Estimated by a model fitted to DFT

wurtzite BeO [P63mc], first-neighbour pair formed by interstitial H and Nb substituting for Be by ML-estimated HSE06 (remark: shallow levels aren't counted) -> +1/0 level relative to the VBM 4.53 eV
bixbyite In2O3, Be atom occupying an In site next to Si on the In site by ML-HSE06 -> binding energy (positive if they attract) (Be_In(+1) + Si_In(+1) → Be_In–Si_In(+2)) 0.76 eV